Crystal; Symmetry; Functional; Bulk modulus B [GPa]
Pd4DyZn5; P4/mmm; ML-DFT (r2SCAN); 126
Cu₃NiAg₈Au₂₄ intermetallic; No. 139; ML-DFT (r2SCAN); 142
As₃Li₄Sb; No. 215; ML-r2SCAN+rVV10; 39
Be(SCN)2; P-4m2; ML-r2SCAN+rVV10; 21
KO₃P; No. 227; ML-DFT (r2SCAN); 48
O₄PY; No. 2; ML-DFT (r2SCAN); 116
PdZr₃ intermetallic; No. 139; ML-DFT (r2SCAN); 114
YCu₄Ag intermetallic; No. 156; ML-DFT (r2SCAN); 118
LaAlS3; C2/m; ML-r2SCAN+rVV10; 64
Ag₇Al₃₆La₇Ni₃Pt₇; No. 44; ML-DFT (r2SCAN); 105
perovskite CoGdO₃; -; ML-r2SCAN+U; 206
AgO₈S₂Sc; No. 156; ML-DFT (r2SCAN); 41
hafnium iron arsenide (HfFeAs₂); No. 129; ML-DFT (r2SCAN); 122
Sr₂MgNi₄Zn₃ intermetallic; No. 115; ML-DFT (r2SCAN); 70
C₄₄H₂₄N₄; No. 2; ML-r2SCAN+rVV10; 13
ZrGa4Zn5; P4/mmm; ML-DFT (r2SCAN); 92